Values estimated by a neural network for real and hypothetical materials (not first-principles results)

We ran ML-r²SCAN on rhombohedral Zn₁₃Dy₃SiF in R3m, #160 and found that its spectral reflectance R(λ) at 550 nm is 58.4 %.